Neural-network predictions.

cubic CoGa(110) on a monoclinic HgCdO2(100) substrate by ML-r2SCAN+rVV10 (remark: this method failed a lab check) -> work of separation 1.44 J/m²
tetragonal Mo3B2(110) on an orthorhombic aluminum tantalate (010) substrate by ML-r2SCAN+rVV10 (remark: this method failed a lab check) -> work of separation 1.87 J/m²
P31c Si3N4(10-10) on P-4m2 AlInP2(100) [zincblende (110)] by ML-r2SCAN+rVV10 (remark: this method failed a lab check) -> work of separation 2.02 J/m²
cubic germanium telluride (111) on a tetragonal barium orthostannate (001) substrate by ML-r2SCAN+rVV10 (remark: this method failed a lab check) -> work of separation 0.69 J/m²
Ruddlesden-Popper Ba2ZrS4(001) on a rock-salt indium monotelluride (111) substrate by ML-r2SCAN+rVV10 (remark: this method failed a lab check) -> work of separation 0.56 J/m²
P63/mmc Mg(0001) on Fm-3m Rb2PtCl6(100) by ML-r2SCAN+rVV10 (remark: this method failed a lab check) -> work of separation 0.31 J/m²
monoclinic PrCuS2(001) on an orthorhombic Ba2ZnAs2(010) substrate by ML-r2SCAN+rVV10 (remark: this method failed a lab check) -> work of separation 0.86 J/m²
orthorhombic cobalt digermanide (110) on a hexagonal boron nitride (0001) substrate by ML-r2SCAN+rVV10 (remark: this method failed a lab check) -> work of separation 0.37 J/m²
cubic thallium hexachloroplatinate (111) on a CsCl-type thallium chloride (110) substrate by ML-r2SCAN+rVV10 (remark: this method failed a lab check) -> work of separation 0.35 J/m²
monoclinic arsenic triselenide (010) on a CsCl-type PrHg(110) substrate by ML-r2SCAN+rVV10 (remark: this method failed a lab check) -> work of separation 1.88 J/m²
cubic SiC2N4(100) on a tetragonal InGaAs2(112) [zincblende (110)] substrate by ML-r2SCAN+rVV10 (remark: this method failed a lab check) -> work of separation 0.88 J/m²
hexagonal tungsten mononitride (10-12) on a tetragonal Sr3Ti2O7(001) substrate by ML-r2SCAN+rVV10 (remark: this method failed a lab check) -> work of separation 2.05 J/m²
tetragonal bismuth oxyselenide (112) on a tetragonal potassium tetrachloroplatinate (111) substrate by ML-r2SCAN+rVV10 (remark: this method failed a lab check) -> work of separation 0.36 J/m²
Im-3m Cs(100) on Cmcm ZrSi(010) by ML-r2SCAN+rVV10 (remark: this method failed a lab check) -> work of separation 0.74 J/m²
fcc actinium(111) on a monoclinic zirconium tritelluride (001) substrate by ML-r2SCAN+rVV10 (remark: this method failed a lab check) -> work of separation 2.02 J/m²
tetragonal Ta2Ni(110) on a rhombohedral IGZO(11-20) substrate by ML-r2SCAN+rVV10 (remark: this method failed a lab check) -> work of separation 3.56 J/m²